Read every value below as a machine-learned estimate of what the stated method would give, not as a calculation or measurement. Some random noise has been added.

For the nearest-neighbour pair of the Ti_C substitutional defect and Al substituting for C in C, the binding energy (cost of moving the two defects far apart, all species neutral) expected from ML-predicted HSE06 is about 2.0 eV.
With exchange and correlation described by ML-predicted HSE06, the binding energy (separated minus paired, all defects neutral) for one B atom in an interstitial position in the first coordination shell of a single S interstitial in SrTiO3 (I4/mcm) is 3.68 eV.
This section concerns Mg(0001) bonded to V-ended V3Si(001) (A15 structure) with B at a coverage of 1 ML in between (remark: not checked against measurements), whose relaxed work of separation (cost per unit area of detaching the film, with the impurity on the more favourable face) in ML-predicted r2SCAN is 2.07 J/m2.
Property: full dissociation energy (cost of separating the cluster into a vacancy and individual dopants, all neutral); system: the vacancy-centred S4V cluster in Si (Fd-3m); ML-predicted HSE06 value: about 10.9 eV.
The interstitial binding energy (relative to the existing neutral cluster and a distant neutral interstitial, positive if bound) that ML-predicted HSE06 assigns to one C atom in an interstitial position held at a cluster of three Zn substituted next to a vacancy in Si is 3.4 eV.
[ML-predicted HSE06] The binding energy (drop in energy from two distant neutral defects to one neutral pair) for the nearest-neighbour configuration of a single H adatom and Li on the Mo sublattice in monolayer MoS2 is about 1.9 eV.
Entry for Cr(110)/FeB-type TiB(101) with an amount of Cr equivalent to 0.58 ML between film and substrate (remark: not checked against measurements): ML-predicted r2SCAN relaxed separation energy per unit area = about 5.08 J/m².
The ML-predicted r2SCAN value of the separation energy per unit area (after relaxation, impurity kept on the side that minimizes the energy) for Cu(001) in contact with TiSi-ended Mn5Si3-type Ti5Si3(10-11) across an interface containing 4.1 atoms/nm² of O (remark: not checked against measurements) is 1.90 J/m².
ML-predicted r2SCAN puts the segregation energy (negative when the best interface site is more stable than a site inside the semiconductor) for one C atom in an interstitial position sitting between the Ta5Si3 film and the Si(111) surface (remark: an idealized interface) at -2.4 eV.
In ML-predicted r2SCAN, the dopant segregation energy (positive if the dopant prefers the semiconductor interior to every interface site) associated with one S atom in place of a host Si atom at the boundary between Si(001) and a film of amorphous La0.8Si0.2O1.6 (remark: an idealized interface; a learned potential made the glass) is about -1.9 eV.
Within the ML-predicted HSE06 approximation, the incremental binding energy (separate cluster and interstitial minus the combined complex, all neutral) for Co at an interstitial site trapped by the Al2V complex in Si takes the value 2.7 eV.
ML-predicted r2SCAN | an interstitial Mn atom at the plane of contact between LaB6 and Si(111) (remark: an idealized interface) | interface segregation energy (lowest-energy interface site minus semiconductor bulk site) | -1.97 eV
Estimated relaxed work of separation for Nb(110) deposited over 3.4e14 H atoms per square centimetre on rock salt-type TiN(110) (remark: not checked against measurements) (ML-predicted r2SCAN): 3.4 J/m².
In this work, the neutral complex binding energy for the defect formed when the As monovacancy captures Ag at an interstitial site in zinc-blende BAs at the ML-predicted HSE06 level is about 5.58 eV.
